These calculated values have been blurred a little, so none is exact

zinc-blende GaAs, defect pair of an oxygen-for-arsenic substitution and an arsenic antisite on the gallium site (OAs–AsGa) / approximate HSE06 (remark: the host may rearrange around O_As(-1)) / binding energy Eb (energy released on pairing) for (As_Ga-O_As) (q = -1) from As_Ga (q = 0) + O_As (q = -1): 1.65 eV
monoclinic HfO2 (P21/c, No. 14), defect pair of a tungsten-for-hafnium substitution and a silicon-for-hafnium substitution (WHf–SiHf) / approximate HSE06 / binding energy Eb (energy released on pairing) for (Si_Hf-W_Hf) (q = -1) from Si_Hf (q = -1) + W_Hf (q = 0): -0.24 eV
hexagonal BeO (P63mc, No. 186), beryllium-vacancy-assisted migration of beryllium-site scandium, wurtzite, q=-1 / approximate r2SCAN / Em in the (0 0 1) plane: 2.94 eV
cubic Sc2O3 (Ia-3, No. 206), defect pair of a zirconium-for-scandium substitution and an aluminum-for-scandium substitution (ZrSc–AlSc) / approximate HSE06 / binding energy Eb (energy released on pairing) for (Al_Sc-Zr_Sc) (q = -1) from Al_Sc (q = 0) + Zr_Sc (q = -1): 0.02 eV
rhombohedral LaAlO3 (R-3c), F on O's site next to Si on Al's site / approximate HSE06 (remark: at or just beyond a band edge in HSE06) / (2+/0) CTL above the VBM: 5.87 eV
4H-SiC (P63mc), Be on Si's site next to Ge on Si's site / approximate HSE06 / binding energy Eb (energy released on pairing) for (Be_Si-Ge_Si) (q = -2) from Be_Si (q = -2) + Ge_Si (q = 0): -0.01 eV
alpha-Ge, defect pair of a vacancy and a vacancy (VGe–VGe) / approximate HSE06 / binding energy Eb (energy released on pairing) for (V_Ge-V_Ge) (q = -2) from V_Ge (q = -1) + V_Ge (q = -1): 1.82 eV
wurtzite GaN (P63mc, No. 186), defect pair of a fluorine interstitial and an iron-for-gallium substitution (F_i–Fe_Ga) / approximate HSE06 (remark: Fe_Ga–F_i(+1) can rearrange into a lower defect; Fe_Ga–F_i can rearrange into a lower defect) / (1+/0) CTL below the CBM: 3.2 eV
β-Ga2O3, defect pair of an iron-for-gallium substitution and an aluminum-for-gallium substitution (FeGa–AlGa) / approximate HSE06 / binding energy Eb (energy released on pairing) for Fermi level at the conduction band minimum: 0.29 eV
diamond cubic Si (Fd-3m), Ge on Si's site next to interstitial O / approximate HSE06 / binding energy Eb (energy released on pairing) for neutral pair from neutral constituents: -0.27 eV
tetragonal TiO2 (P42/mnm, No. 136), titanium-vacancy-assisted migration of titanium-site strontium, rutile, q=-6 / approximate r2SCAN (remark: The guest and the vacancy have formal charges of one sign, so they may repel, and be kept together only by the definition) / barrier to long-range migration in three dimensions: 2.59 eV
SrTiO3 (I4/mcm), Pd migration by the interstitial mechanism, tetragonal, charge +2 / approximate HSE06 / barrier to long-range migration in three dimensions: 3.33 eV
tetragonal ZrSiO4 (I41/amd, No. 141), defect pair of the oxygen vacancy and the oxygen vacancy (VO–VO) / approximate HSE06 / binding energy Eb (energy released on pairing) for Fermi level at the valence band maximum: 0.96 eV
zinc-blende GaP (F-43m), N on P's site next to O on P's site / approximate HSE06 / binding energy Eb (energy released on pairing) for (N_P-O_P) (q = 0) from N_P (q = 0) + O_P (q = 0): 0.32 eV
monoclinic ZrO2 (P21/c, No. 14), defect pair of a hydrogen interstitial and a silicon-for-zirconium substitution (H_i–Si_Zr) / approximate HSE06 / binding energy Eb (energy released on pairing) for (Si_Zr-H_i) (q = -1) from Si_Zr (q = 0) + H_i (q = -1): 1.86 eV
hexagonal La2O3 (P-3m1, No. 164), defect pair of the oxygen vacancy and a strontium-for-lanthanum substitution (VO–SrLa) / approximate HSE06 / binding energy Eb (energy released on pairing) for (Sr_La-V_O) (q = +1) from Sr_La (q = -1) + V_O (q = +2): 0.43 eV
hexagonal WS2 (P63/mmc, No. 194), Si_i migration, bulk 2H, q=+2 / approximate HSE06 (remark: r2SCAN's barrier changed by -0.11 eV from the smaller supercell to the larger, so it may not be converged in the cell's size) / Em in the (0 0 1) plane: 1.23 eV
zinc-blende InP (F-43m), P vacancy / approximate HSE06 / (1+/1-) CTL above the VBM: 1.07 eV
tetragonal GeO2 (P42/mnm, No. 136), S_i migration, rutile, q=+2 / approximate HSE06 / migration energy (Em) parallel to [1 1 0]: 2.5 eV
HfSiO4 (I41/amd), Al on Si's site next to F on O's site / approximate HSE06 (remark: Al_Si–F_O(-2) has rearranged away from the named sites; the host may rearrange around Al_Si–F_O(-2)) / (0/2-) CTL above the VBM: 6.37 eV
quartz (SiO2) (P3221, No. 154), defect pair of the silicon vacancy and a hafnium-for-silicon substitution (VSi–HfSi) / approximate HSE06 (remark: Hf_Si–v_Si can rearrange into a lower defect) / binding energy Eb (energy released on pairing) for neutral pair from neutral constituents: 2.94 eV
B1 MgO, defect pair of the magnesium vacancy and a sodium-for-magnesium substitution (VMg–NaMg) / approximate HSE06 / (1-/2-) CTL above the VBM: 0.6 eV
cubic CdTe (F-43m, No. 216), tellurium-vacancy-assisted migration of tellurium-site phosphorus, zinc-blende, q=+1 / approximate r2SCAN / barrier to long-range migration in three dimensions: 1.7 eV
monoclinic HfZrO4 (Pc, No. 7), defect pair of an yttrium-for-zirconium substitution and a lanthanum-for-hafnium substitution (YZr–LaHf), ordered alloy / approximate HSE06 / (0/2-) CTL above the VBM: 1.33 eV